Estimates from a network trained on simulations for possibly hypothetical materials (not simulated directly):

With ML-r2SCAN, we obtain for the orthorhombic SrB4O7 (001) surface in Pnma (from the bulk band edges) an ionization potential (IP) of 7.22 eV.
Calculations on the (010) surface of BaGe2O2N2 in Pbcn (from the bulk band edges) with ML-HSE06 yield an ionization potential (IP) of 5.38 eV.
Calculations on the cubic KBaGeNbO6 (111) surface in F-43m (from the bulk band edges) with ML-HSE06 yield an ionization potential (IP) of 5.79 eV.
Calculations on the tetragonal Al2ZnSi6Sn4As16 (213) surface in I-42m (from the bulk band edges) with ML-HSE06 yield an ionization potential (IP) of 5.31 eV.
With ML-r2SCAN, we obtain for the (31-1) surface of Na3LiPt2O6 in C2/m (from the bulk band edges) an ionization potential (IP) of 4.61 eV.
Calculations on the monoclinic Be2Sn2SbP3 (10-1) surface in C2 (from the bulk band edges) with ML-r2SCAN+rVV10 yield an ionization potential (IP) of 5.06 eV.
With ML-r2SCAN, we obtain for the triclinic C22H16N2O14 (1-10) surface in P-1 (from the bulk band edges) an ionization potential (IP) of 6.29 eV.
With ML-HSE06, we obtain for the rhombohedral Cu2ZnTeO6 (10-11) surface in R-3m (from the bulk band edges) an ionization potential (IP) of 7.31 eV.
With ML-HSE06, we obtain for the monoclinic AgC5O3NH4Se (30-1) surface in C2 (from the bulk band edges) an ionization potential (IP) of 6.36 eV.
Calculations on the tetragonal AlF3 (100) surface in P42/mnm (from the bulk band edges) with ML-r2SCAN yield an ionization potential (IP) of 11.49 eV.
With ML-HSE06, we obtain for the rhombohedral CaCN2 (01-12) surface in R-3m (from the bulk band edges) an ionization potential (IP) of 5.51 eV.
Calculations on the monoclinic Nd2Y3TiAlSe3S7 (011) surface in P2/c (from the bulk band edges) with ML-r2SCAN (remark: 4f levels left out) yield an ionization potential (IP) of 4.63 eV.
Calculations on the (100) surface of MgCd5As4 in P21/c (from the bulk band edges) with ML-r2SCAN+rVV10 yield an ionization potential (IP) of 4.61 eV.
Calculations on the hexagonal LiMg2NiH7 (10-10) surface in P63/mmc (from the bulk band edges) with ML-r2SCAN yield an ionization potential (IP) of 4.18 eV.
With ML-HSE06, we obtain for the cubic BAs (100) surface in F-43m (from the bulk band edges) an ionization potential (IP) of 5.32 eV.
With ML-r2SCAN, we obtain for the (231) surface of ScAlGeO5 in Pbam (from the bulk band edges) an ionization potential (IP) of 7.54 eV.